Estimates only: a machine-learned model predicted what each named method would give, and no value below is a calculation or measurement. Some random noise has been added.

The entry for bulk 2H-MoS2 with Al at an interstitial site sitting right next to an extra H atom between lattice sites records the ML-predicted HSE06 pair binding energy (neutral charge states, negative if unbound) as 1.5 eV.
The pair stabilization energy (energy saved by combining two neutral defects into a neutral complex) that ML-predicted HSE06 assigns to the nearest-neighbour configuration of a single Si atom replacing O and an extra Zr atom between lattice sites in wurtzite ZnO is about 2.57 eV.
Result for a single O vacancy directly beside Si substituting for Ga in crystalline InGaZnO4, with Ga and Zn ordered in rows, ML-predicted HSE06 level, binding energy (drop in energy from two distant neutral defects to one neutral pair): -0.7 eV.
For the neutral-pair binding energy of AlN (P63mc) containing one O atom in an interstitial position and the Cl interstitial as nearest neighbours, ML-predicted HSE06 yields 1.2 eV.
This section concerns an extra S atom between lattice sites in the first coordination shell of Zr substituting for Ge in rutile GeO2, whose neutral-state binding energy in ML-predicted HSE06 is 0.7 eV.
Within the ML-predicted HSE06 approximation, the pairwise binding energy for interstitial Zn next to a single C atom replacing Se in zinc-blende ZnSe (remark: all defects neutral) takes the value 3.6 eV.
